Estimates for ideal, clean interfaces

crystal, functional, remark, result
Pnma antimony trisulfide (100)/I4̄2d cadmium tin phosphide (100) stack, ML-r2SCAN+rVV10, -, work of interfacial separation 0.5 J/m2
Pm3̄m ScPt(111)/R3̄m Ba₂NF(101̄4) stack, ML-r2SCAN+rVV10, this method failed a lab check: work of separation, work of interfacial separation 1.61 J/m2
rutile-structured silica(100) with a titanium(0001) overlayer, ML-r2SCAN+rVV10, this method failed a lab check: a work of adhesion's change between two substrates, work of separation (WoS) 2.23 J/m2
Zn(0001) on MgO(001) (rock salt structure), ML-r2SCAN+rVV10, this method failed a lab check: a work of adhesion's change between two substrates, work of separation (WoS) 0.51 J/m2
P4/nmm TaMoN(001) on Fm-3m LaP(100), ML-r2SCAN+rVV10, this method failed a lab check: work of separation, work of interfacial separation 1.33 J/m2
P-3m1 SiTe2(0001) on I4/mmm Sr3Ti2O7(001), ML-r2SCAN+rVV10, this method failed a lab check: work of separation, work of interfacial separation 0.4 J/m2
P4₂/mnm ruthenium dioxide (110)/Pm3̄m potassium auride oxide (110) stack, ML-r2SCAN+rVV10, this method failed a lab check: work of separation, work of interfacial separation 0.92 J/m2
Fm-3m TiC(100) on Fm-3m GeTe(100), ML-r2SCAN+rVV10, this method failed a lab check: work of separation, work of interfacial separation 1.03 J/m2